Estimates, from a fitted model

Columns: ML-estimated compression modulus [GPa]; ML-estimated total thermal conductivity [W/(m K)]
In3Cl7: 16 0.94
Au₀.₄₅Pt₀.₅₅Te₂: 55 1.51
C₃N: 40 36.4
Ta0.63W0.37B: 330 47.5
HfAl₂O₅: 180 7.4
Ba₂EuCo₂(BiO₄)₂: 90 1.48
YbRh₂Ge₂: 140 22.0
KMgSc3P4: 58 3.30
Ca₂ZrSiO₆: 170 4.08
LuInPt2: 140 27.8
Ho₀.₂₅Eu₀.₇₅PO₄: 130 4.73
SrYbTi₄N₇ (P6₃mc): 190 5.0
Al9Zn2O: 80 36.6
ScMn4Sn8: 71 8.7
Zr2InN: 160 21.0
BeB2Te4: 43 9.4
MoPdO₂ (R3̄m): 190 54
Ta₀.₇W₀.₃: 230 47.2
EuNiH₄: 50 5.1
AuCuO₄: 66 9.6
B₅Rh₄: 260 29.7
W₀.₃Mo₀.₇S₂: 54 74
Gd4Te3: 51 1.11
Rb₂NaGdF₆: 40 1.51